These calculated values have been blurred a little, so none is exact.

The (0/4-) level's depth below the conduction band minimum that approximate hybrid DFT (HSE06) assigns to $\mathrm{v_{Ti}}$ in anatase (titanium(IV) oxide) (remark: the host may rearrange around v_Ti(0)) is 1.5 eV.
Method: approximate hybrid DFT (HSE06); property: partition energy in In$_{0.25}$Ga$_{0.75}$As relative to GaAs; structure: C in place of As at the interface of In0.25Ga0.75As on GaAs(001) (1.56×10¹⁴ per cm²); value: about 0.0 eV.
The approximate hybrid DFT (HSE06) data give the interfacial segregation energy relative to bulk Al$_{0.25}$Ga$_{0.75}$As for interfacial In occupying Al or Ga lattice sites in the Al$_{0.25}$Ga$_{0.75}$As/GaAs(001) heterostructure (areal density 1.56 × 10¹⁴ cm⁻²) as about 0.0 eV.
Question: For interfacial O occupying As or P lattice sites in the In$_{0.5}$Al$_{0.5}$As/InP(001) heterostructure (areal density 1.43 × 10¹⁴ cm⁻²), what is the interfacial segregation energy relative to bulk InP in approximate hybrid DFT (HSE06)? Answer: about -0.32 eV.
Going by approximate DFT (r2SCAN), the pair binding energy (($\mathrm{O_{N}}$–$\mathrm{v_{N}}$)$^{+}$ formed from $\mathrm{O_{N}}^{+}$ + $\mathrm{v_{N}}^{0}$, > 0 is attractive) for the ($\mathrm{v_{N}}$ + $\mathrm{O_{N}}$) complex in hexagonal boron nitride (remark: O_N–v_N(+1) has rearranged away from the named sites; O_N–v_N can rearrange into a lower defect) should be about -0.24 eV.
For antimony(01$\bar{1}$2)/1L molybdenum diselenide, the unrelaxed work of separation W$_{sep}$ at the approximate r2SCAN+rVV10 level of theory is about 0.63 J/m2.
